Predictions of a model fitted to DFT for known or invented materials (not first-principles results)

- vanadium (110)/lead fluoride (111) (fluorite structure): ML-r2SCAN+rVV10 (remark: this method failed a lab check) work of adhesion (capped at twice the metal surface energy) 1.6 J m-2